- rhombohedral Sr9InGa10 in No. 167: ML-r2SCAN meta-GGA L* (CIELAB colour) 79.3
- triclinic Sr6Ca2La in No. 2: ML-r2SCAN meta-GGA L* (CIELAB colour) 84.5
- tetragonal Sr2InGa7 in No. 115: ML-r2SCAN meta-GGA L* (CIELAB colour) 81.7
- Cu2PtIn in Fm-3m: ML-r2SCAN meta-GGA L* (CIELAB colour) 79.9
- orthorhombic Ag8GaIn4 in No. 38: ML-r2SCAN meta-GGA L* (CIELAB colour) 91.0
- hexagonal Zr18Ge6Pd3Ru5Rh in No. 189: ML-r2SCAN meta-GGA L* (CIELAB colour) 77.6
- rhombohedral Sn4Bi in No. 166: ML-r2SCAN+rVV10 L* (CIELAB colour) 95.2
- La2Pd2AuAl in Ibam: ML-r2SCAN+rVV10 L* (CIELAB colour) 78.2